monolayer BiOI on RuAl(110) / ML-r2SCAN+rVV10 / work of separation without relaxation: 0.70 J/m2
monolayer SnO on Os(10-10) / ML-r2SCAN+rVV10 / work of separation without relaxation: 2.38 J/m2
monolayer WSSe (S side down) on graphite / ML-r2SCAN+rVV10 / work of separation without relaxation: 0.33 J/m2
Rh(100) contact to PdSe2 monolayer / ML-r2SCAN+rVV10 / work of separation without relaxation: 3.09 J/m2